Approximate values from a learned model for known or invented materials:

- Bi$_2$GeO$_4$ (space group R$\bar{3}$m): ML-r2SCAN and r2SCAN+rVV10 ε$_∞$ 7.74
- lutetium scandium copper oxide LuSc$_3$Cu$_8$O$_{16}$ (space group P2$_1$/m): ML-r2SCAN0 ε$_∞$ 7.62
- Ba4(HfO3)2·3H2O (space group C2/c): ML-r2SCAN and r2SCAN+rVV10 ε$_∞$ 3.43
- cubic S$_3$SbSi (space group F$\bar{4}$3m, #216): ML-HSE06, on the structure from r2SCAN+rVV10 high-frequency dielectric constant (HSE06) 7.40
- AgInS$_2$O$_8$ (space group C2/m): ML-HSE06 ε$_∞$ 2.67
- Li$_2$GeO$_3$ (lithium metagermanate) (space group Cmc2$_1$): ML-r2SCAN ε$_∞$ 2.87
- NaLa5Se8 (space group C2): ML-r2SCAN and r2SCAN+rVV10 ε$_∞$ 7.26
- radium yttrium iridium oxide Ra$_3$YIrO$_6$ (space group R$\bar{3}$c): ML-HSE06 ε$_∞$ 4.43
- Ba8Mn8O23 (space group Amm2): ML-r2SCAN+U and HSE06 ε$_∞$ 4.51
- ClS$_3$ (space group P$\bar{1}$): ML-HSE06 ε$_∞$ 4.15
- Al$_2$SbN (space group I$\bar{4}$2d): ML-r2SCAN and r2SCAN+rVV10 ε$_∞$ 9.2
- lithium hafnium fluoride Li$_5$Hf$_2$F$_{13}$ (space group C2/m): ML-HSE06 ε$_∞$ 2.09
- Zn$_2$K$_3$SbO$_6$ (space group C2/m): ML-r2SCAN ε$_∞$ (r2SCAN) 3.45
- lutetium scandium oxide LuSc$_3$O$_6$ (space group Ia$\bar{3}$): ML-PBE0 ε$_∞$ 3.86
- magnesium zinc oxide Mg$_3$ZnO$_4$ (space group Cmmm): ML-HSE06 ε$_∞$ 3.26
- Sr6AlCu6Rh3F37 (space group Pnnm): ML-HSE06 ε$_∞$ 2.52